| crystal | symmetry | system | method | remark | result |
|---|---|---|---|---|---|
| Be1 Hg1 Se2 | Pna2<sub>1</sub> | La<sub>Hg</sub> defect | ML-HSE06 hybrid DFT | further charges may be stable | transition level above valence band (+1/0) 1.9 eV |
| RbCSeO<sub>3</sub>F<sub>3</sub> (2L) | - | - | ML-r²SCAN+rVV10 | this method failed a lab check | work of separation 0.16 J/m² |
| Al3 Co3 Lu3 Ni1 Sr1 | P-62m | - | ML-r2SCAN meta-GGA | - | phonon-limited resistivity at 300 K 52 μΩ cm |
| Mo9 N12 Sc2 Ti1 | P3 | - | ML-r2SCAN meta-GGA | - | shear modulus 187 GPa |
| Sc2NiS3O | Imma | Ni migration by the interstitial mechanism, charge: 2, path: the easiest | ML-r²SCAN on a learned potential's paths | - | migration barrier 0.7 eV |
| PtBi<sub>2</sub> on top of ZnO (0001) | - | - | ML-r²SCAN with HSE06 band edges | this method failed a lab check | electron barrier -0.5 eV |
| Ba1 F6 Mg2(101) | P4/mmm | from the bulk band edges | ML-HSE06 hybrid DFT | - | ionization energy 9.8 eV |
| melt-quenched amorphous Si<sub>32</sub>Nb<sub>4</sub>Se<sub>57</sub>Te<sub>7</sub> | - | - | ML-r²SCAN+rVV10 | a learned potential made the glass | Young's modulus 15 GPa |
| C-type Nd<sub>2</sub>O<sub>3</sub> | - | neutral Vac<sub>O</sub> defect, O-rich | ML-r2SCAN meta-GGA | - | defect formation energy 6.7 eV |
| YFeO3 | Pnma | (001) surface | ML-r²SCAN+U | - | ionization energy 5.7 eV |
| Ca2 Ge2 Mn1 | C2/m | - | ML-r2SCAN meta-GGA | - | energy of formation -0.6 eV/atom |
| R-3m Sr<sub>3</sub>P<sub>2</sub>O<sub>8</sub> (0001) on Pnma LaRhO<sub>3</sub> (110) | - | - | ML-r²SCAN+rVV10 | this method failed a lab check | work of separation 1.6 J/m² |
| Cr1 O9 Sr3 U2 | C2/m | - | ML-r2SCAN meta-GGA | - | mean electron mass 5 m_e |
| Ca1 Co2 Ge2 | I4/mmm | - | ML-r2SCAN meta-GGA | - | predicted band gap 0.0 eV |
| Pd1 Ru1 Si2 | P2<sub>1</sub> | - | ML-r2SCAN meta-GGA | - | bulk modulus 204 GPa |
| Pmc2<sub>1</sub> AlGaN<sub>2</sub> (100) [wurtzite (11-20)] on I4/mmm Ba<sub>2</sub>ZrS<sub>4</sub> (001), coincidence cell 2 | - | - | ML-r²SCAN+rVV10 | this method failed a lab check | work of separation 0.9 J/m² |
| Ga<sub>0.25</sub>In<sub>0.75</sub>As/In<sub>0.125</sub>Al<sub>0.625</sub>Ga<sub>0.25</sub>As<sub>0.625</sub>Sb<sub>0.375</sub> heterostructure, strained to InP (110) | - | - | ML-HSE06 + SOC | this method failed a lab check | hole barrier from the first layer into the second 0.0 eV |
| AcYAl2Ni3Pd3 | P4/nmm | - | ML-r2SCAN meta-GGA | - | energy of formation -0.7 eV/atom |
| Au1 C1 Ir1 Sc2(100) | P4/mmm | - | ML-r2SCAN meta-GGA | - | surface energy 1.7 J/m2 |
| melt-quenched amorphous Sb<sub>21</sub>As<sub>19</sub>S<sub>42</sub>Te<sub>18</sub> | - | - | an ML model of a learned potential | - | density 4.3 g/cm³ |
| Hf3Rh on amorphous HfSiO4 | - | - | ML-r2SCAN meta-GGA | a learned potential made the glass | unrelaxed work of separation 2.9 J/m² |
| Bi1 O3 Rb3 | P2<sub>1</sub>3 | - | ML-r²SCAN+rVV10 | - | hole mass 17 m_e |
| interface between a-Ti<sub>0.6</sub>Ge<sub>0.4</sub>O<sub>1.1</sub>Ga<sub>0.47</sub> and GaN | - | - | ML-r²SCAN with hybrid band edges | a learned potential made the glass; this method failed a lab check | electron barrier 0.7 eV |
| TiCa/a-SiO<sub>2</sub> | - | - | ML-r2SCAN meta-GGA | a learned potential made the glass | unrelaxed work of separation 2.9 J/m² |
| Sc3 Y4 | C2/m | - | ML-r2SCAN meta-GGA | - | plasma frequency 1.9 eV |
| Ag2 Ba2 Fe2 S5(10-1) | C2/m | - | ML-r²SCAN+rVV10 | - | ionization energy 4.2 eV |
| YPt2 on 3C-SiC(001) | - | - | ML-r2SCAN meta-GGA | - | interface energy 1.1 J/m² |
| Pt13 Se3 Te1 | C2/m | - | ML-r²SCAN+rVV10 | - | bulk modulus 104 GPa |
| Cd1 Mg1 O6 Ta1 Y1 | Pc | - | ML-HSE06 hybrid DFT | - | predicted band gap 5.4 eV |
| Al2 Co9 Pt1 | P2/m | - | ML-r2SCAN meta-GGA | - | shear modulus 84 GPa |
| Ca5TiIn2Se2S8 | P-1 | - | ML-HSE06 hybrid DFT | - | predicted band gap 1.4 eV |
| MnSi on top of diamond (001) | - | - | ML-r²SCAN with HSE06 band edges | this method failed a lab check | electron barrier 4.3 eV |